## C7H15ClP2O4 (P1, triclinic)
ML-hybrid DFT (HSE06) results
estimated band gap: 6.66 eV

## CaBe3Zn6Ge3Te13 (P2/c, monoclinic)
ML-hybrid DFT (HSE06) results
estimated band gap: 1.66 eV

## Cs3ScSi2O6F2 (P-3m1, trigonal)
ML-hybrid DFT (HSE06) results
estimated band gap: 6.22 eV

## K4Al3GaS8O32 (P63/mmc, hexagonal)
ML-hybrid DFT (HSE06) results
estimated band gap: 6.88 eV

## LiNa2ZrF8 (P2/m, monoclinic)
ML-hybrid DFT (HSE06) results
estimated band gap: 4.06 eV

## Be5Te4Se (I-4m2, tetragonal)
ML-hybrid DFT (HSE06) results
estimated band gap: 2.60 eV

## La4MnSn3O10 (Pnma, orthorhombic)
ML-hybrid DFT (HSE06) results
estimated band gap: 2.21 eV

## ZnHf4S8 (C2/m, monoclinic)
ML-hybrid DFT (HSE06) results
estimated band gap: 0.00 eV

## KTi4Ga2As2 (I4/mmm)
ML-hybrid DFT (HSE06) results
estimated band gap: 0.00 eV

## RbNaGdTi2O8 (I-4, tetragonal)
ML-hybrid DFT (HSE06) results
estimated band gap: 0.45 eV

## Mn2ScO6 (P-1, triclinic)
ML-hybrid DFT (HSE06) results
estimated band gap: 2.04 eV

## Ag2WOS5 (I4mm, tetragonal)
ML-hybrid DFT (HSE06) results
estimated band gap: 1.41 eV

## C7H7BO3S (P-1)
ML-hybrid DFT (HSE06) results
estimated band gap: 3.71 eV

## Sc2PtSi2 (C2/m)
ML-hybrid DFT (HSE06) results
estimated band gap: 0.00 eV

## La8NSe3Au3 (R-3m, rhombohedral)
ML-hybrid DFT (HSE06) results
estimated band gap: 0.00 eV

## Cs3DyO3 (P-1, triclinic)
ML-hybrid DFT (HSE06) results
remark: 4f levels left out
estimated band gap: 3.48 eV